Surrogate-model predictions

4H-SiC, V_Si-mediated Ca_Si diffusion, 4- charge state
functional: ML-DFT (r2SCAN)
migration barrier: 3.68 eV

monoclinic HfO2 in P21/c, N on O's site next to Sc on Hf's site
functional: estimated hybrid DFT (HSE06)
remark: shallow levels aren't counted
(2+/+) defect level above the top of the valence band: 1.68 eV